A fitted model's guesses for real and hypothetical materials (not first-principles results).

[ML-r2SCAN] Sn₃La₅ (I4/mcm): predicted band gap = 0.00 eV
[ML-r²SCAN+rVV10] Tl2PbCl3F (P-1): hole mass = 1.07 m_e
[ML-HSE06 + spin-orbit coupling] GaAs0.25P0.75/In0.6875Ga0.3125As0.25P0.75 on GaAs(110) (remark: this method failed a lab check): hole barrier from the first layer into the second = -0.09 eV
[ML-r²SCAN+U] VNiO₄ (Cmmm): plasma frequency = 1.67 eV
[ML-r2SCAN] Ir₂ScO₆ (P4₂/mnm): bulk modulus = 248 GPa
[ML-r2SCAN] amorphous W39B44Mg17 (remark: a learned potential made the glass): formation energy = 0.08 eV/atom
[ML-PBEsol + spin-orbit coupling] CoZrLa₂ (Pnma): resistivity at 300 K = 211 μΩ cm
[ML-r²SCAN+rVV10] CaZnOS (P63mc), (10-10) surface: surface energy = 0.82 J/m2